## Fm-3m Xe(110) on Fm-3m CaF2(110), fit 2
ML-r²SCAN+rVV10 results
remark: this method failed a lab check
separation work: 0.12 J m⁻²

## MgO(100) covered by Ta2GaC(0001), fit 2
ML-r²SCAN+rVV10 results
remark: this method failed a lab check
separation work: 0.89 J m⁻²